# Properties predicted by machine learning for materials that may not exist

According to ML-r²SCAN, AlSi₂P in I-42d, #122 (remark: without LO-TO splitting) has a highest optical phonon frequency at Γ of 494 cm⁻¹.
According to ML-r2SCANh, Ca₂Ti₃O₈ in P6₃mc, #186 (remark: without LO-TO splitting) has a highest optical phonon frequency at Γ of 728 cm⁻¹.